Properties predicted by machine learning for known or invented materials (not simulated directly):

non-crystalline Te-Ge (22 at.% Ge, balance Te)
functional: ML-r²SCAN+D3
remark: a learned potential made the glass
formation energy per atom (ΔEf): 0.1 eV/atom

GaAs0.4375P0.375Sb0.1875/Al0.3125Ga0.6875P0.6875Sb0.3125 on GaAs(001)
functional: ML-HSE06 + spin-orbit coupling
remark: this method failed a lab check
VBO (GaAs0.4375P0.375Sb0.1875 relative to Al0.3125Ga0.6875P0.6875Sb0.3125): 0.1 eV

hexagonal Mg (0001) grown on cubic TmNiSb (100)
functional: ML-r²SCAN+rVV10
remark: this method failed a lab check
interface separation energy: 1.6 J m⁻²

TiV6O17 in C2/m, no. 12
functional: ML-r²SCAN
conduction-band effective mass: 1.1 m0

non-crystalline tantalum boron oxide (B/(Ta+B) = 0.34)
functional: ML-r²SCAN with HSE06's shift
remark: a learned potential made the glass; this method failed a lab check
predicted Tauc gap energy ET: 4.8 eV

TbHf5 in C222, no. 21
functional: ML-r²SCAN
ΔHf: 0.1 eV/atom

Cu3HfTa3O11 in R-3c, no. 167
functional: ML-r²SCAN+U
remark: without LO-TO splitting
highest optical phonon frequency at Γ: 896 cm^-1

non-crystalline aluminum silicon yttrium oxide (Si/(Al+Si+Y) = 0.36, Y/(Al+Si+Y) = 0.19)
functional: ML-r²SCAN
remark: a learned potential made the glass
predicted bandgap with tail states: 4.5 eV

BaSi6 on diamond(110)
functional: ML-r²SCAN with HSE06 band edges
remark: this method failed a lab check
Schottky barrier to the conduction band: 4.2 eV

I4/mmm In(101) on Fm-3m PbTe(110)
functional: ML-r²SCAN+rVV10
remark: this method failed a lab check
interface separation energy: 0.6 J m⁻²

O3Al in Pm-3m, no. 221
functional: ML-r²SCAN, quasi-harmonic to first order
αV/3 at 300 K (r2SCAN): 9 ppm/K

Ba4GeTe2 in I-42d, (111) surface
functional: ML-r²SCAN+rVV10
surface energy γ: 0.6 J m⁻²